Surrogate-model predictions

formula  theory  remark  W_sep [J/m2]
Im-3m Mo(111) on Fd-3m HfW2(100)  ML-predicted r2SCAN+rVV10  -  5.04
tetragonal Mo₂N (100) on top of monoclinic Ni₃Sn₄ (001)  ML-predicted r2SCAN+rVV10  -  2.42
Cd (0001)–anti-CdI2-structured Ta₂C (0001) interface  ML-predicted r2SCAN+rVV10  this method has passed no lab check, and failed one on pairs that react  2.83
orthorhombic Co₂Si (100) on top of tetragonal CuGaTe₂ (110)  ML-predicted r2SCAN+rVV10  this method failed a lab check: work of separation  2.32